Estimates for ideal, clean interfaces

Ta₂N(101̄0)/BaCl₂(001) junction | ML-estimated r2SCAN+rVV10 (remark: this method failed a lab check: work of separation) | W_sep: 0.84 J/m2
Mo₂N(001)/PdGe(101) junction | ML-estimated r2SCAN+rVV10 | W_sep: 2.78 J/m2
Pm-3m CoAl(111) on Pm-3n V3Sb(111) | ML-estimated r2SCAN+rVV10 | W_sep: 5.69 J/m2
P63/mmc Ta2GaC(0001) on P63/mmc ScTe(10-10) | ML-estimated r2SCAN+rVV10 | W_sep: 1.61 J/m2
Cd(0001)/RuO₂(110) interface | ML-estimated r2SCAN+rVV10 (remark: this method has passed no lab check, and failed one on pairs that react) | W_sep: 1.4 J/m2
Y(0001)/B-terminated AlB₂(0001) interface | ML-estimated r2SCAN+rVV10 (remark: this method has passed no lab check, and failed one on pairs that react) | W_sep: 4.3 J/m2
Fm-3m Co2MnGa(110) on P63/mmc Ru(10-11) | ML-estimated r2SCAN+rVV10 | W_sep: 5.03 J/m2
Cu(111)/TiRe(100) junction | ML-estimated r2SCAN+rVV10 | W_sep: 3.96 J/m2
Cu(111)/Ti-terminated Ti₃SiC₂(0001) interface | ML-estimated r2SCAN+rVV10 (remark: this method has passed no lab check, and failed one on pairs that react) | W_sep: 4.14 J/m2
LuIr₂(100)/YZn(100) junction | ML-estimated r2SCAN+rVV10 | W_sep: 4.12 J/m2
P6/mmm SrAg5(10-10) on Fm-3m HoS(100) | ML-estimated r2SCAN+rVV10 | W_sep: 1.34 J/m2
TaB₂(101̄2)/HgCdTe₂(112) [zincblende (110)] junction | ML-estimated r2SCAN+rVV10 (remark: this method failed a lab check: work of separation) | W_sep: 2 J/m2
Cmcm HfSi2(001) on Fm-3m Pt(111) | ML-estimated r2SCAN+rVV10 | W_sep: 4.87 J/m2
TiAl(101)/HfSiO₄(101) interface | ML-estimated r2SCAN+rVV10 (remark: this method failed a lab check: a work of adhesion's change between two substrates) | W_sep: 1.76 J/m2
Ru₂Si(010)/c-BN(110) junction | ML-estimated r2SCAN+rVV10 (remark: this method failed a lab check: work of separation) | W_sep: 2.06 J/m2
GdTaO₄(010)/RbAgO(110) junction | ML-estimated r2SCAN+rVV10 | W_sep: 0.63 J/m2